{"compound": "Sc2Rh4GaAs3", "space_group": "P-4m2", "method": "ML-DFT-r2SCAN", "R(550 nm) [%]": 48.3}
{"compound": "In(101) deposited on TiN(100), fit 2", "method": "ML-r²SCAN+rVV10", "junction contact potential [eV]": 1.17}
{"compound": "WNCl3", "space_group": "P-1", "method": "ML-r²SCAN+rVV10", "bulk modulus under hydrostatic loading [GPa]": 15}
{"compound": "Sr3ScRhO6", "space_group": "R-3c", "method": "ML-DFT-r2SCAN", "splitting between the lowest and second-lowest conduction bands [eV]": 0.00}
{"compound": "Cu2LaRuO6", "space_group": "R-3", "method": "ML-r²SCAN with spin–orbit coupling", "spin-orbit-induced spin splitting in the conduction band [meV]": 0.0}
{"compound": "NaAlF6", "space_group": "P-1", "system": "300 K", "method": "ML-DFT-r2SCAN", "median relaxation time of heat-carrying phonons [ps]": 1.63}
{"compound": "CaHf(PO4)2", "space_group": "I-4m2", "method": "ML-DFT-r2SCAN", "m_h (∥ ab) [mₑ]": 2.17}
{"compound": "MnIn", "space_group": "Pm-3m", "system": "neutral V_{In} defect, μ_In at the In-rich limit", "method": "ML-DFT-r2SCAN", "E_f (unrelaxed) [eV]": 1.21}